ML estimates for known or invented materials

Crystal  Space group  Functional  Electron effective mass m* [m_0]
C24H20BNa  I-42m  ML-r2SCAN+rVV10  3.3
Y6PtO12  P1  ML-r2SCAN, without spin-orbit coupling, over all directions  14.7
trigonal LaCr(SeO4)2  P-3  ML-r2SCAN+U  7.3
monoclinic CaBr2·2H2O  C2/m  ML-r2SCAN+rVV10  0.39
Lu2TeSeCl2  Pm  ML-r2SCAN+rVV10  0.73
HgGaAsS  R3m  ML-HSE06 with spin-orbit coupling where it matters, over all directions  0.063
tetragonal PaSnBr6  P42/mcm  ML-r2SCAN+rVV10  7.7
rhombohedral Yb7InBI7Cl12  R-3  ML-r2SCAN+rVV10  1.00
trigonal AlSiTeSe  P3m1  ML-r2SCAN+rVV10  0.49
hexagonal Mg3TiV5O15  P63  ML-r2SCAN+U  9.2
monoclinic Ca2CdBr6  C2/m  ML-r2SCAN+rVV10  0.48
monoclinic MgAl2Te3Se  P2/m  ML-r2SCAN meta-GGA  0.37
orthorhombic Na2CdTeS  Ima2  ML-r2SCAN meta-GGA  0.228
orthorhombic CuCr2TaO8  Pmm2  ML-r2SCAN+U  3.2
orthorhombic RbLiUS3  Cmcm  ML-r2SCAN+rVV10  6.0
triclinic Cs4K3Na17Bi2As6  P-1  ML-r2SCAN+rVV10  0.156